Estimates from a network trained on simulations for real and hypothetical materials (not simulated directly)

Task: estimate the ML-r2SCAN+rVV10 result for a dilute Rh solute in V [P63/mmc].
Answer: solution energy relative to the elemental solute -1.24 eV

Q: What does ML-r2SCAN give for a dilute solid solution of nickel in Pd [Fm-3m]?
A: The solution energy relative to the elemental solute is 0.03 eV.